Surrogate-model predictions

alpha-Al2O3 (R-3c), Al_O-F_O complex
functional: ML-predicted HSE06
energy released by the reaction Al_O(-1) + F_O(-1) → Al_O–F_O(-2): 1.46 eV

4H-SiC, Se on the C sublattice and the N_C substitutional defect on neighbouring sites
functional: ML-predicted HSE06
binding energy (positive if they attract) (N_C(+1) + Se_C(0) + 2 e⁻ → N_C–Se_C(-1)): 0.42 eV

HfZrO4 (Pc), Fe on Zr's site next to Mg on Hf's site, an ordered alloy
functional: ML-estimated HSE06
binding energy of the 0 complex: 0.79 eV

germanium, selenium replacing a germanium atom paired with a beryllium atom at an interstitial site
functional: estimated HSE06
neutral binding energy: 0.75 eV

β-Si3N4, B_Si-Sb_Si pair
functional: estimated HSE06
binding energy for E_F pinned at mid-gap: 0.87 eV

diamond cubic Si, complex of substitutional Ba on the Si site and one S atom in place of a host Si atom at nearest-neighbour separation
functional: ML-predicted HSE06
defect-pair binding energy for Ba_Si(-1) + S_Si(+1) → Ba_Si–S_Si(0): 2.74 eV

α-quartz SiO2, interstitial Na next to interstitial Na
functional: surrogate HSE06
binding energy (positive if they attract) (between neutral defects): 3.46 eV

rock-salt MgO, I on the O site paired with a Cr_i interstitial
functional: ML-estimated HSE06
binding energy of the +3 complex: -0.58 eV

2H-WSe2, C_Se-Ta_W pair
functional: ML-estimated HSE06
stabilization energy of the pair in C_Se(0) + Ta_W(-1) → C_Se–Ta_W(-1): 0.02 eV

β-Ga2O3, Mo on Ga's site next to interstitial O
functional: surrogate HSE06
stabilization energy of the pair in Mo_Ga(+1) + O_i(-2) → Mo_Ga–O_i(-1): 1.85 eV

wurtzite AlN, As on N's site next to interstitial Ni
functional: ML-predicted HSE06
neutral-state association energy: 0.42 eV

CuAu-I ordered InGaAs2 (P-4m2), Hf on In's site next to interstitial Li, an ordered alloy
functional: ML-predicted HSE06
Fermi-level-dependent binding energy at the valence band's top: -0.32 eV

wurtzite GaN (P6_3mc), vanadium interstitial next to a native Ga interstitial
functional: surrogate DFT-HSE06
pairing energy for (Ga(i)-vanadium(i))³⁺ from Ga(i)¹⁺ + vanadium(i)²⁺ (positive means attraction): 0.27 eV

α-SnO (P4/nmm), nearest-neighbour pair of a vacancy left by a missing Sn atom and Si occupying one Sn site
functional: ML-HSE06
binding energy with the Fermi level at the conduction band's bottom: 0.19 eV

alpha-quartz GeO2, N substituting for O with the Sn-on-Ge substitution as its nearest neighbour
functional: ML-estimated HSE06
neutral-state association energy: 0.06 eV

HfSiO4 (I41/amd), V_Hf vacancy next to interstitial Be
functional: ML-HSE06
pair binding energy (v_Hf(-2) + Be_i(+2) → v_Hf–Be_i(0)): 4.18 eV

zinc-blende GaAs, complex of substitutional K on the Ga sublattice and a missing As atom
functional: estimated HSE06
binding energy with the Fermi level at the conduction band's bottom: 0.94 eV

monoclinic HfO2 (P21/c), single Fe atom replacing Hf immediately neighbouring a single Hf atom replacing O
functional: ML-HSE06
binding energy (positive if they attract) (Fe_Hf(0) + Hf_O(+6) → Fe_Hf–Hf_O(+6)): 1.65 eV

zinc-blende SiGe, extra, interstitial Cu atom beside a Cr interstitial, an ordered alloy
functional: ML-estimated HSE06
E_B (neutral): 0.87 eV

hexagonal La2O3 (P-3m1), nearest-neighbor pair of P on the La site and Na on the La site
functional: ML-estimated HSE06
binding energy (positive if they attract) (Na_La(-2) + P_La(-3) → Na_La–P_La(-5)): -0.53 eV

antiferrodistortive SrTiO3, carbon atom occupying an oxygen site next to germanium at a titanium site
functional: ML-predicted HSE06
binding energy for C_O(0) + Ge_Ti(0) → C_O–Ge_Ti(0): 0.37 eV

wurtzite ZnO, one Cd atom in place of a host Zn atom as a nearest neighbour of one As atom in place of a host Zn atom
functional: ML-estimated HSE06
binding energy for E_F pinned at mid-gap: 0.19 eV

2H-MoS2 (P63/mmc), Zn substituting for Mo as a nearest neighbour of Se at a site normally held by S
functional: ML-predicted HSE06
reaction energy gain for Se_S(0) + Zn_Mo(-2) → Se_S–Zn_Mo(-2): 0.05 eV

zinc-blende CdTe, complex of Ta on the Cd site and an extra, interstitial O atom
functional: estimated HSE06
charge-neutral pair binding energy: 0.27 eV